A fitted model's guesses for known or invented materials

When amorphous H31N45Ge24 at 2.031 g/cm³ is calculated with ML-r2SCAN+rVV10 (remark: a learned potential made the glass), the formation energy per atom is -0.3 eV/atom.

We ran ML-r2SCAN+rVV10 on amorphous (Ga2O3)0.8(La2O3)0.2 (remark: a learned potential made the glass) and found that its formation energy per atom is -2.4 eV/atom.

We ran ML-r2SCAN+rVV10 on amorphous Si14Ni70Se16 (remark: a learned potential made the glass) and found that its formation energy per atom is -0.3 eV/atom.

When amorphous (Al2O3)0.423(HfO2)0.431(Y2O3)0.115(TiO2)0.031 is calculated with ML-r2SCAN+rVV10 (remark: a learned potential made the glass), the formation energy per atom is -3.5 eV/atom.